Estimated by a model fitted to DFT

| Formula | Space group | System | Functional | Remark | Result |
|---|---|---|---|---|---|
| 4H-carborundum | P6_3mc | iodine atom occupying a silicon lattice site complexed with a vanadium atom occupying a silicon lattice site | ML-DFT-HSE06 | shallow levels aren't counted | Ec − ε(+3/+2) 2.54 eV |
| rutile tin(IV) oxide | P4_2/mnm | silver–magnesium complex (Ag_Sn–Mg_Sn) | ML-estimated DFT-HSE06 | shallow levels aren't counted | Ec − ε(-1/-2) 1.3 eV |
| polar orthorhombic hafnium(IV) oxide | Pca2_1 | magnesium–niobium complex (Mg_Hf–Nb_Hf) | estimated DFT-HSE06 | - | binding energy Eb for (Mg_Hf–Nb_Hf)⁻⁵ formed from Mg_Hf⁻² + Nb_Hf⁻³ (energy cost of separating the pair) -0.72 eV |
| zinc-blende boron monoarsenide | - | sodium–cobalt complex (Na_B–Co_i) | ML-estimated DFT-HSE06 | - | binding energy Eb for (Na_B–Co_i)⁰ formed from Na_B⁻¹ + Co_i⁺¹ (energy cost of separating the pair) 1.18 eV |